These calculated values have been blurred a little, so none is exact.

For substitutional Sc on the Al, Ga or In site at the In0.5Al0.5As/In0.5Ga0.5As(001) heterointerface (1.44×10¹⁴ atoms/cm²), the approximate DFT (r2SCAN) segregation energy (from the interior of In0.5Ga0.5As) is 0.0 eV.
With the approximate hybrid DFT (HSE06) functional, the migration barrier (in all three dimensions) for diffusion of interstitial manganese in zinc blende AlAs (F-43m, cubic, q=+2, unpaired electrons: 5) works out to 1.4 eV.
When the B-doped a-Pt0.50Si0.50/Si contact (sample 2, dopant on Si site 4 in plane 2, with 4 Si neighbors) is treated with approximate HSE06+SOC, the segregation energy from the bulk is about -0.54 eV.
In the case of Ta on Hf's site next to a vacancy of O in HfZrO4 (Pc, an ordered alloy) (remark: some electrons of Ta_Hf–v_O(-5) may be the host's own; Ta_Hf–v_O(-5) may not be converged), the metastable transition level above valence band (-4/-5) from approximate hybrid DFT (HSE06) is about 5.26 eV.
